Estimated by a model fitted to DFT

{"compound": "MAX-phase Ti2AlN(0001) on top of tetragonal CoPt(001)", "method": "ML-estimated r2SCAN+rVV10", "separation work [J m⁻²]": 5.7}